Machine-learning estimates, not calculations

## film of tetragonal ZrH2(101) on cubic TbAs(100)
surrogate r2SCAN+rVV10 results
work of separation: 1.6 J/m²

## film of cubic Nb3Au(100) on tetragonal SrMoO4(001)
surrogate r2SCAN+rVV10 results
remark: this method failed a lab check: work of separation
work of separation: 2.1 J/m²

## film of hexagonal RhTe(10-10) on orthorhombic NiB(010)
surrogate r2SCAN+rVV10 results
work of separation: 1.2 J/m²

## rutile-structured MgF2(100)–CoAl(110) interface
surrogate r2SCAN+rVV10 results
remark: this method failed a lab check: a work of adhesion's change between two substrates
work of separation: 0.4 J/m²

## film of hexagonal Zn(0001) on monoclinic In2Ge2O7(110)
surrogate r2SCAN+rVV10 results
remark: this method failed a lab check: work of separation
work of separation: 0.9 J/m²

## film of tetragonal LaCuOS(102) on orthorhombic PtGeSe(010)
surrogate r2SCAN+rVV10 results
work of separation: 0.6 J/m²

## film of hexagonal WN(10-10) on orthorhombic K2S3(010)
surrogate r2SCAN+rVV10 results
remark: this method failed a lab check: work of separation
work of separation: 0.6 J/m²

## film of orthorhombic CaAg(010) on monoclinic HfZrO4(10-2) [ferroelectric hafnia (210)]
surrogate r2SCAN+rVV10 results
remark: this method failed a lab check: work of separation
work of separation: 1.9 J/m²

## film of orthorhombic SrRuO3(010) on cubic Ba3SnO(110)
surrogate r2SCAN+rVV10 results
work of separation: 1.9 J/m²

## Fm-3m ThSe(100) on Cmcm VB(010)
surrogate r2SCAN+rVV10 results
work of separation: 2.6 J/m²

## I41/amd ZrSiO4(100) on I4/mmm Sm2O2Te(101)
surrogate r2SCAN+rVV10 results
work of separation: 1.1 J/m²

## film of cubic RuAl(110) on rhombohedral Bi2GeTe4(0001)
surrogate r2SCAN+rVV10 results
remark: this method failed a lab check: work of separation
work of separation: 1.3 J/m²

## Fm-3m Cu(100) on R-3m NaRhO2(10-14)
surrogate r2SCAN+rVV10 results
remark: this method failed a lab check: work of separation
work of separation: 1.7 J/m²

## Cmcm VB(010) on P6/mmm YCu5(10-10)
surrogate r2SCAN+rVV10 results
work of separation: 3.8 J/m²

## film of rhombohedral RbLuSe2(0001) on orthorhombic Sr3SiO(100)
surrogate r2SCAN+rVV10 results
work of separation: 0.7 J/m²

## film of hexagonal NiAs(10-11) on TiSi2(001) (Cmcm)
surrogate r2SCAN+rVV10 results
work of separation: 2.8 J/m²